Surrogate-model predictions

monoclinic Nb2Se(001)/cubic ZrO2(111) interface; ML-estimated r²SCAN+rVV10 (remark: this method failed a lab check: work of separation); work per unit area to separate the interface into two free surfaces 0.88 J/m^2
F-43m SiC(110) on P42/mcm AgTaF6(001); ML-estimated r²SCAN+rVV10; work per unit area to separate the interface into two free surfaces 1.36 J/m^2
I4/mmm Gd2BiO2(103) on P4/mmm NbIr(110); ML-estimated r²SCAN+rVV10; work per unit area to separate the interface into two free surfaces 2.65 J/m^2
hexagonal Re(10-10)/β′-NbRu(110) interface; ML-estimated r²SCAN+rVV10; work per unit area to separate the interface into two free surfaces 5.37 J/m^2
monoclinic Sr2Ru3O10(100)/tetragonal TiSb2(112) interface; ML-estimated r²SCAN+rVV10; work per unit area to separate the interface into two free surfaces 2.47 J/m^2
Ce(001) on ZrSi(111) (FeB type); ML-estimated r²SCAN+rVV10 (remark: this method has passed no lab check, and failed one on pairs that react); reversible work per unit area to separate the interface into two free surfaces 2.66 J/m^2
trigonal Ti2O(0001)/cubic YZn(111) interface; ML-estimated r²SCAN+rVV10; work per unit area to separate the interface into two free surfaces 3.07 J/m^2
hcp Lu(10-10)/hexagonal Ti(0001) interface; ML-estimated r²SCAN+rVV10; work per unit area to separate the interface into two free surfaces 3.36 J/m^2
P63/mmc V2AlC(0001) on Fm-3m La(100); ML-estimated r²SCAN+rVV10; work per unit area to separate the interface into two free surfaces 2.96 J/m^2
orthorhombic YAlO3(100)/tetragonal CsAuCl3(112) interface; ML-estimated r²SCAN+rVV10; work per unit area to separate the interface into two free surfaces 0.62 J/m^2
Pm-3m ZrIr3(111) on I4/mmm NbPd3(001); ML-estimated r²SCAN+rVV10; work per unit area to separate the interface into two free surfaces 5.28 J/m^2
orthorhombic Zr2Se(100)/tetragonal CoPt(001) interface; ML-estimated r²SCAN+rVV10; work per unit area to separate the interface into two free surfaces 3.68 J/m^2
marcasite-type NiSb2(010)/rhombohedral MgPSe3(0001) interface; ML-estimated r²SCAN+rVV10 (remark: this method failed a lab check: work of separation); work per unit area to separate the interface into two free surfaces 0.26 J/m^2
B2 PrMg(100)/chalcopyrite CuInTe2(103) interface; ML-estimated r²SCAN+rVV10 (remark: this method failed a lab check: work of separation); work per unit area to separate the interface into two free surfaces 2.08 J/m^2
orthorhombic BaCl2(001)/rhombohedral NaInSe2(01-12) interface; ML-estimated r²SCAN+rVV10; work per unit area to separate the interface into two free surfaces 0.37 J/m^2
Ni(111) on Ti-terminated Ti2SnC(0001) (211 MAX type); ML-estimated r²SCAN+rVV10 (remark: this method has passed no lab check, and failed one on pairs that react); reversible work per unit area to separate the interface into two free surfaces 5.29 J/m^2
Fm-3m Rh(111) on Fd-3m YPt2(100); ML-estimated r²SCAN+rVV10; work per unit area to separate the interface into two free surfaces 3.65 J/m^2
orthorhombic Nb2B3(010)/cubic BeS(111)A interface; ML-estimated r²SCAN+rVV10 (remark: this method failed a lab check: work of separation); work per unit area to separate the interface into two free surfaces 2.44 J/m^2
monoclinic CuAl(001)/L12 VRh3(100) interface; ML-estimated r²SCAN+rVV10; work per unit area to separate the interface into two free surfaces 4.24 J/m^2
fcc Rh(111)/trigonal CaZn2P2(0001) interface; ML-estimated r²SCAN+rVV10 (remark: this method failed a lab check: work of separation); work per unit area to separate the interface into two free surfaces 2.53 J/m^2
Pbam Y4C5(100) on Fm-3m ErAs(100); ML-estimated r²SCAN+rVV10; work per unit area to separate the interface into two free surfaces 1.08 J/m^2
Fm-3m LaMg3(111) on Fm-3m Li2Te(110); ML-estimated r²SCAN+rVV10 (remark: this method failed a lab check: work of separation); work per unit area to separate the interface into two free surfaces 0.74 J/m^2
monoclinic NbSb2(20-1)/orthorhombic SrSn(010) interface; ML-estimated r²SCAN+rVV10; work per unit area to separate the interface into two free surfaces 1.04 J/m^2
TiSi2(001) [Cmcm]/cubic InP(110) interface; ML-estimated r²SCAN+rVV10 (remark: this method failed a lab check: work of separation); work per unit area to separate the interface into two free surfaces 1.22 J/m^2
tetragonal CuInSe2(101)/orthorhombic CaCl2(100) interface; ML-estimated r²SCAN+rVV10; work per unit area to separate the interface into two free surfaces 0.42 J/m^2
hexagonal Ta2GaC(0001)/orthorhombic YFeO3(110) interface; ML-estimated r²SCAN+rVV10 (remark: this method failed a lab check: work of separation); work per unit area to separate the interface into two free surfaces 3.21 J/m^2
fcc Cu(110)/cubic YZn(111) interface; ML-estimated r²SCAN+rVV10; work per unit area to separate the interface into two free surfaces 3.05 J/m^2
chalcopyrite CaGeN2(001)/monoclinic Pb2O3(10-1) interface; ML-estimated r²SCAN+rVV10; work per unit area to separate the interface into two free surfaces 1.58 J/m^2
tetragonal NbP(103)/bcc V(100) interface; ML-estimated r²SCAN+rVV10; work per unit area to separate the interface into two free surfaces 4.29 J/m^2
orthorhombic SrSn(010)/β-WP2(010) interface; ML-estimated r²SCAN+rVV10; work per unit area to separate the interface into two free surfaces 1.29 J/m^2
Pm-3m TmIn3(100) on Pnnm CuSe2(101); ML-estimated r²SCAN+rVV10; work per unit area to separate the interface into two free surfaces 2.18 J/m^2
CrB-type TaB(111)/tetragonal AgInSe2(110) interface; ML-estimated r²SCAN+rVV10 (remark: this method failed a lab check: work of separation); work per unit area to separate the interface into two free surfaces 1.68 J/m^2